Values estimated by a neural network for known or invented materials (not simulated directly)

compound  symmetry  case  method  remark  result
monoclinic ZnIn5Te8(30-1)  C2, no. 5  -  ML-r²SCAN+rVV10  -  work function 4.57 eV
cubic hafnium nickel tin  F-43m, no. 216  -  ML-r²SCAN+rVV10  -  estimated band gap 0.49 eV
hexagonal MoS2(0001)/Ca2Ge(100) junction  -  -  ML-r²SCAN+rVV10  this method failed a lab check  work of separation 0.76 J/m²
Si0.09375Ge0.90625/ZnSe0.75Te0.25 on Si0.78125Ge0.21875(110)  -  -  ML-HSE06 with spin–orbit coupling  this method failed a lab check  hole barrier from the first layer into the second 1.03 eV
BiAlO3–CaSn0.75Hf0.25O3 heterointerface, coherently strained to (001)-oriented LaAl0.75Ga0.25O3  -  -  an ML model of a dielectric-dependent hybrid with spin–orbit coupling  this method failed a lab check  electron barrier from the first layer into the second 1.66 eV
hexagonal Zr3Te4Se2  P63/mmc, no. 194  -  ML-HSE06+D3  without LO-TO splitting  highest zone-center phonon frequency 257 cm-1
monoclinic HgMnO2  C2, no. 5  -  ML-DFT-r2SCAN  -  hole mass 1.47 m_e
Pnma TiB(210) on F-43m BAs(110), fit 2  -  -  ML-r²SCAN+rVV10 with HSE06 band edges  this method failed a lab check  electron barrier 1.19 eV
rhombohedral Na4Li2Nb3Ag3S12  R3m, no. 160  Nb-on-Ag antisite  ML-DFT-HSE06  further charges may be stable  transition level above valence band (+1/0) 1.11 eV
tetragonal Ca3SrTe4  I4/mmm, no. 139  -  ML-r²SCAN+rVV10, averaged at 300 K  -  mean hole mass 0.62 mₑ
AlPO4(0001)/LiRhO2(0001) junction  -  -  ML-r²SCAN+rVV10  this method failed a lab check  work of separation 2.16 J/m²
Fm-3m Ni(100) on Fm-3m LiI(100)  -  -  ML-r²SCAN+rVV10 with HSE06 band edges  this method failed a lab check  electron barrier 2.00 eV
rhombohedral Sr2Mg(BO3)2(0001)  R-3m, no. 166  from the bulk band edges  ML-DFT-HSE06  -  ionization energy 4.74 eV
RaBe2Tl2InF9  C2/c  -  ML-r²SCAN+rVV10  -  hole mass 5.5 m_e
rhombohedral Zr3Fe8Ir(10-17)  R3m, no. 160  -  ML-DFT-r2SCAN  -  work function 3.88 eV
InF3  Pnma  -  ML-DFT-r2SCAN  -  electronic permittivity 2.39